formula	symmetry	theory	result
rhombohedral NaRbF6	R-3	ML-hybrid DFT (HSE06)	optical dielectric constant 2.2
rhombohedral CdAlSr6SiAs7	R3m	ML-DFT (r2SCAN)	modulus of rigidity (G) 29 GPa